Surrogate-model predictions

Crystal	Theory	Remark	Result
Ti4O5(100) (I4/m)/TaNi2(001) (I4/mmm) interface	estimated r2SCAN+rVV10	-	interface separation energy 3.1 J m⁻²
Fm-3m Ag(110) on Pm-3m ScRh3(110)	estimated r2SCAN+rVV10	-	interface separation energy 3.5 J m⁻²
P4/nmm CaHI(001) on Pmc21 InGaN2(100) [wurtzite (11-20)]	estimated r2SCAN+rVV10	-	interface separation energy 0.4 J m⁻²
TiN(001) on LaPO4(001) (monazite structure)	estimated r2SCAN+rVV10	this method failed a lab check: a work of adhesion's change between two substrates	work of interfacial separation per unit area 0.9 J m⁻²
Ni3N(0001) (P6322)/Sr3GaN3(0001) (P63/m) interface	estimated r2SCAN+rVV10	this method failed a lab check: work of separation	interface separation energy 2.1 J m⁻²
YRh2(110) (Fd-3m)/Ta6S(10-1) (C2/c) interface	estimated r2SCAN+rVV10	-	interface separation energy 4.4 J m⁻²
DyH2(111) (Fm-3m)/Co(100) (Fm-3m) interface	estimated r2SCAN+rVV10	-	interface separation energy 2.5 J m⁻²
Cu2GeTe3(121) (Imm2)/V8N(100) (P42/mnm) interface	estimated r2SCAN+rVV10	-	interface separation energy 3.1 J m⁻²